ML estimates for known or invented materials.

Q: What does ML-r²SCAN+U give for MnAlBi3O7 in Cmme?
A: The heat of formation is -1.9 eV atom⁻¹.

Q: What does ML-r²SCAN+rVV10 give for monoclinic Ba<sub>2</sub>Cu<sub>6</sub>BiSb in C2/m, monoclinic?
A: The heat of formation is -0.3 eV atom⁻¹.

Q: What does ML-r2SCAN give for tetragonal TiPt<sub>5</sub>Si in P4/mmm, tetragonal?
A: The heat of formation is -0.9 eV atom⁻¹.

Task: estimate the ML-HSE06 result for hexagonal MgSr<sub>2</sub>Tc<sub>3</sub>O<sub>9</sub> in P6<sub>3</sub>/mmc, hexagonal.
Answer: heat of formation -2.2 eV atom⁻¹

Task: estimate the ML-r²SCAN+rVV10 result for orthorhombic Pd<sub>4</sub>InAl in Pmc2<sub>1</sub>, orthorhombic.
Answer: heat of formation -0.7 eV atom⁻¹

Task: estimate the ML-r²SCAN+rVV10 result for PdCuSi in I4/mmm.
Answer: heat of formation -0.3 eV atom⁻¹

Task: estimate the ML-vdW-DF3-opt2 result for HgCdAsBr in Pmma.
Answer: heat of formation -0.3 eV atom⁻¹

Q: What does ML-r2SCAN give for Zn2SiB4C5 in I41/a?
A: The heat of formation is 0.0 eV atom⁻¹.